Estimates for ideal, clean interfaces

Q: What does ML-estimated r²SCAN+rVV10 give for SrAgP(10-10)/PtGeSe(010)?
A: The work of separation W_sep is 0.9 J/m2.